Sc5Ta4Mo6C15 [P63/mmc], (10-12) surface
functional: ML-DFT-r2SCAN
E_vac − E_F: 4.2 eV

film of Zn(0001) on YF3(001)
functional: ML-r2SCAN+rVV10 with HSE06 band edges
electron barrier height: 4.2 eV

Ni3Zn2Ge4 [P-3m1]
functional: ML-DFT-r2SCAN
unscreened plasma frequency: 5.5 eV

NH4CoAsO4·H2O [Pmn21], (010) surface, from the bulk band edges
functional: ML-DFT-HSE06
valence band maximum below the vacuum level: 6.2 eV